Rough figures, taken from calculations and perturbed at random

alumina (C2/m), diffusion of the S_O-V_O complex, θ-phase, q=0
functional: approximate r²SCAN
remark: At the highest saddle the closed shell isn't the lowest electronic state
migration barrier height along [0 1 0]: 4.26 eV

zinc oxide (P6_3mc), Ru hopping between interstitial positions, wurtzite, q=+2
functional: approximate r²SCAN
remark: At the highest saddle the closed shell isn't the lowest electronic state; If the spin changes on the way, to 4 unpaired electrons, the barrier in r2SCAN in the smaller cell could be as low as 1.13 eV; If the spin changes on the way, to 2 unpaired electrons, the barrier in r2SCAN could be as low as 1.01 eV; If the spin changes on the way, to 2 unpaired electrons, the barrier in HSE06 could be as low as 1.35 eV
E_mig within the (0 0 1) plane: 1.85 eV